Surrogate-model predictions

compound  method  work of separation [J/m²]
TmMg(100)/TaB(111) stack  ML-estimated r²SCAN+rVV10  3.4
Ti5Si3(10-11)/NdPt2(110) stack  ML-estimated r²SCAN+rVV10  3.86